Crystal & Symmetry & Case & Method & Mean lattice thermal conductivity with one isotope of each element at 300 K by the Boltzmann equation in r2SCAN [W/(m K)] \\
\hline
NpMg3CaLi7Ge3O17 & C2/c, #15 & temperature: 300 & ML-r2SCAN & 3.6 \\